Estimated by a model fitted to DFT

1. Cmcm LaRh(001) on P4/mmm Sr2Nb5O9(001): ML-r2SCAN+rVV10 interface separation energy 2.1 J m⁻²
2. P6/mmm VB<sub>2</sub>(10-11)/P6<sub>4</sub>22 TaSi<sub>2</sub>(0001) interface: ML-r2SCAN+rVV10 interface separation energy 3.7 J m⁻²